{"compound": "largely disordered HfSr on amorphous Al2O3 with 7 O/nm² between them", "method": "ML-DFT-r2SCAN", "remark": "a learned potential made the glass", "unrelaxed work of separation [J/m²]": 2.68}